Surrogate-model predictions (not first-principles results).

## tetragonal NbAs(103)/rhombohedral InGaZnO4(11-20) interface
ML-r2SCAN+rVV10 with HSE06 band edges results
remark: this method failed a lab check
Ec − EF at the interface: 0.2 eV

## P4/nmm TaMoN(001) on C2/m Lu2Si2O7(110)
ML-r2SCAN+rVV10 results
remark: this method failed a lab check
ideal work of separation (W_sep): 1.3 J/m2

## rhombohedral SrTiN2 [R-3m]
ML-r2SCAN, without spin-orbit coupling, over all directions results
effective mass of electrons: 0.4 m_0

## monoclinic Cu2AgAuF8 [C2/c]
ML-DFT-HSE06 results
estimated electronic band gap: 2.1 eV

## orthorhombic Ra2GeBiI3 [Cmc2_1]
ML-r2SCAN+rVV10 results
ΔEf: -1.3 eV per atom

## orthorhombic Sr2MoO5 [Pnma]
ML-DFT-HSE06 results
estimated electronic band gap: 3.7 eV

## In0.5Ga0.5P/Al0.1875Ga0.8125As heterojunction grown on GaAs(001)
ML-HSE06+SOC results
remark: this method failed a lab check
conduction band offset of Al0.1875Ga0.8125As with respect to In0.5Ga0.5P: 0.0 eV

## (101)-oriented tetragonal PdTe3 surface [P4/mmm]
ML-r2SCAN+rVV10 results
surface energy: 0.4 J/m2

## rhombohedral K3V3Pd2PtS7 [R-3m]
ML-r2SCAN+rVV10 results
modulus of rigidity (G): 21 GPa

## ZrPt3 on top of AlN(10-10)
ML-DFT-r2SCAN results
interfacial energy per unit area (γ_int): 2.1 J/m2

## VP on InGaP2(110)
ML-r2SCAN with HSE06 band edges results
remark: this method failed a lab check
Ec − EF at the interface: 0.8 eV

## hexagonal CdTe (cadmium telluride) [P6_3mc], substitutional Mg on the Cd site
an ML model of the study of a defect (r2SCAN+rVV10, against HSE06's band edges, with one trapped carrier's self-interaction removed) results
remark: further charges may be stable
E_f(defect) at EF = (EV + EC)/2 for the most favorable chemical potentials: 0.0 eV